# ML estimates (not simulated directly)

amorphous Sn44Zn36Cr20 oxide | ML-r²SCAN+rVV10 (remark: a learned potential made the glass) | formation energy: -1.9 eV/atom
amorphous W72S17Hf6Sn5 oxide | ML-r²SCAN+rVV10 (remark: a learned potential made the glass) | formation energy: -2.2 eV/atom
a-Mo85W15 | ML-r2SCAN (remark: a learned potential made the glass) | formation energy: 0.4 eV/atom
melt-quenched amorphous Sb15Se67Te13S5 | ML-r²SCAN+rVV10 (remark: a learned potential made the glass) | formation energy: 0.0 eV/atom
amorphous Ti47Ta31Si22 oxide | ML-r²SCAN+rVV10 (remark: a learned potential made the glass) | formation energy: -3.1 eV/atom
melt-quenched amorphous 87.6SiO2-4.5B2O3-3.9Al2O3-3.9Y2O3 (mol%) | ML-r²SCAN+rVV10 (remark: a learned potential made the glass) | formation energy: -3.0 eV/atom
melt-quenched amorphous 63TiO2-37GeO2 (mol%) | ML-r²SCAN+rVV10 (remark: a learned potential made the glass) | formation energy: -2.7 eV/atom
a-Fe61Co31Zr8 | ML-r2SCAN (remark: a learned potential made the glass) | formation energy: 0.0 eV/atom